Surrogate-model predictions

formula & theory & remark & result \\
\hline
Pm-3m MgAg(100) on Immm RbO(011) & estimated r2SCAN+rVV10 & this method failed a lab check: work of separation & work of separation (WoS) 0.41 J/m2 \\
Pm-3m Sc3InN (110) grown on Pa-3 MgSe2 (100) & estimated r2SCAN+rVV10 & this method failed a lab check: work of separation & work of separation (WoS) 3.08 J/m2 \\
Zn (0001) on top of Ta2B (101) & estimated r2SCAN+rVV10 & this method has passed no lab check, and failed one on pairs that react & interfacial cleavage energy 3.23 J/m2 \\
Fm-3m ScAs (100) grown on Cmcm TiSi2 (001) & estimated r2SCAN+rVV10 & - & work of separation (WoS) 1.37 J/m2 \\
W (110) on top of PtSi (011) & estimated r2SCAN+rVV10 & this method has passed no lab check, and failed one on pairs that react & interfacial cleavage energy 3.83 J/m2 \\
P63/mmc Dy(10-10) on Fm-3m Al(110) & estimated r2SCAN+rVV10 & - & work of separation (WoS) 2.48 J/m2 \\
P6/mmm YGa2 (11-20) grown on P21/m Nb2Se3 (10-1) & estimated r2SCAN+rVV10 & - & work of separation (WoS) 0.85 J/m2 \\
Pnma MgB4 (001) grown on I41/a CaZnF4 (001) & estimated r2SCAN+rVV10 & - & work of separation (WoS) 1.19 J/m2 \\
P-3m1 PdTe2 (0001) grown on Fm-3m ZrO2 (111) & estimated r2SCAN+rVV10 & this method failed a lab check: work of separation & work of separation (WoS) 0.34 J/m2 \\
Pnma PbCl2 (100) grown on F-43m CdTe (100) & estimated r2SCAN+rVV10 & - & work of separation (WoS) 0.44 J/m2 \\
I4/mmm ZrAl3 (101) grown on Fm-3m HfO2 (110) & estimated r2SCAN+rVV10 & this method failed a lab check: work of separation & work of separation (WoS) 1.58 J/m2 \\
Cmcm CaAg(010) on Pmc21 AlGaN2(100) [wurtzite (11-20)] & estimated r2SCAN+rVV10 & this method failed a lab check: work of separation & work of separation (WoS) 1.52 J/m2 \\